Formula	Space group	Case	Theory	Remark	Result
Cs2LiAl3F12	R-3m	Ba on Cs's site, in the growth that favours it most	ML-r2SCAN with HSE06 band edges	further charges may be stable	E$_{form}$ at the VBM (q = +1) -4.95 eV
Fr4Yb2HfIn2I14	P21/c	-	ML-r2SCAN+rVV10 shifted to the HSE06 gap	-	static refractive index n(0) 2.06